We note that BaPuS3 (space group Pnma) has an ML-estimated energy of formation of -2.06 eV/atom.